Surrogate-model predictions

Compound; Symmetry; System; Functional; Result
cassiterite (SnO2); -; beryllium atom occupying a tin site next to calcium at a tin site; ML-predicted HSE06; energy released by the reaction Be_Sn(0) + Ca_Sn(-1) → Be_Sn–Ca_Sn(-1) 1.68 eV
alpha-SnO; P4/nmm; K on Sn's site next to Lu on Sn's site; surrogate HSE06; binding energy of the complex formed via K_Sn(-1) + Lu_Sn(-1) + 2 h⁺ → K_Sn–Lu_Sn(0) 0.28 eV